Neural-network predictions for real and hypothetical materials:

With ML-r2SCAN+rVV10, we obtain for triclinic Ag₃InBa₄F₁₂ (P1̄, #2) an average electron effective mass of 1.0 m_0. Calculations on tetragonal CuRb₃O₂ (P4₁2₁2, #92) with ML-r2SCAN+rVV10 yield an average electron effective mass of 0.7 m_0.